Machine-learned estimates follow: all values approximate what the named method would give, and none is a calculation or measurement. Some random noise has been added.

ML-hybrid DFT (HSE06) | a manganese–strontium defect pair (Mn$_\text{i}$–Sr$_\text{Si}$) in zincblende SiGe (F$\bar{4}$3m, an ordered alloy) | E$_{bind}$ (neutral defects, energy cost of separating the pair) | 2.5 eV
Within ML-DFT (r2SCAN), the work of adhesion (energy per area to part the interface into relaxed surfaces, leaving the impurity where the energy is lower) for a film of Mo(110) on LaAlO$_3$(10$\bar{1}$4) (rhombohedral perovskite type) with carbon impurities at 8.6e14 cm⁻² at the interface (remark: not checked against measurements) comes to 0.8 J/m2.
As for C on O's site next to interstitial C in α-quartz SiO2 (P3221), the pair binding energy (energy released on pairing) for neutral defects with ML-hybrid DFT (HSE06) comes out at 4.4 eV.
The table lists the ML-DFT (r2SCAN) impurity-modified work of separation for Cu(001) bonded to ZrO$_2$($\bar{1}$11) (baddeleyite structure) with 5.6 hydrogen atoms per square nanometre in between (remark: not checked against measurements) as 0.6 J/m2.
This section concerns an aluminum–sulfur defect pair (Al_i–S_i) in cubic BAs (F-43m, cubic), whose binding energy (positive if they attract) (between neutral defects) in ML-hybrid DFT (HSE06) is 1.7 eV.
The binding energy (positive if they attract) (between neutral defects) that ML-hybrid DFT (HSE06) assigns to Au_Si–Cu_i in hafnium orthosilicate (I41/amd) is 5.85 eV.
The ML-hybrid DFT (HSE06) functional places the binding energy (positive if they attract) (between neutral defects) for a nearest-neighbor Ti$_{\mathrm{i}}$–Ta$_{\mathrm{Zr}}$ pair in monoclinic ZrO$_{2}$ at 0.6 eV.
Estimated work of separation (relaxed separated slabs minus the joined interface, per unit area, with the impurity on its preferred side) for an overlayer of CuPd(110) on VN(001) (rock salt type) with 6.6 atoms of aluminum per square nanometre at the buried interface (remark: this method has passed no lab check, and failed one on pairs that react) (ML-r2SCAN+rVV10): 2.3 J/m2.
The short answer is that the ML-hybrid DFT (HSE06) binding energy (positive if they attract) (between neutral defects) for a defect pair of La on the Si site and Cu in an interstitial position in 4H-CSi (#186) is about 2.65 eV.
What does ML-hybrid DFT (HSE06) give for the sequential binding energy (energy with which the preformed neutral cluster holds one further neutral interstitial) of cobalt at an interstitial site bound to a vacant site bordered by two Sn in substitutional positions in Ge? 2.6 eV.
Note on the Zrᵢ–Fe_Si pair in Si: E_bind (neutral defects, > 0 is attractive) with ML-hybrid DFT (HSE06) is about 2.1 eV.
Method: ML-hybrid DFT (HSE06); property: interstitial detachment energy (cost of moving the added interstitial far from the cluster, all species neutral); structure: an interstitial boron atom added to a monovacancy with two Be substituted in its first shell in diamond cubic Si; value: 4.3 eV.
[ML-hybrid DFT (HSE06)] The E_bind (neutral defects, energy released on pairing) for the Ba_Ti–O_i complex in anatase (titanium(IV) oxide) is 0.7 eV.
Modelling the Cu_Mg–Sb_O pair in magnesium oxide (MgO) with ML-hybrid DFT (HSE06), one finds that the pairing energy (neutral defects, positive if bound) is 1.8 eV.
We consider bismuth occupying one Si site at the interface of TiSi on SiGe(001) (remark: an idealized interface), for which the ML-DFT (r2SCAN) segregation energy (final minus initial energy as the dopant leaves the semiconductor interior for the best interface site) is -1.9 eV.
For the binding energy of the complex for neutral defects (isolated defects minus complex) for the Al_La–Pdᵢ center in hexagonal La₂O₃, the ML-hybrid DFT (HSE06) value is 1.6 eV.
Property: work of separation; system: the NiAl(110)/Ni$_2$Si(210) (Co2Si type) junction incorporating chlorine at an areal density of 13.7 nm^-2 (remark: this method has passed no lab check, and failed one on pairs that react); ML-r2SCAN+rVV10 value: 1.15 J/m2.
The table lists the ML-hybrid DFT (HSE06) defect-defect binding energy for the first-neighbour pair formed by substitutional chromium on the Te site and antimony substituting for Te in 1L-MoTe$_2$ (remark: all defects neutral) as 1.22 eV.
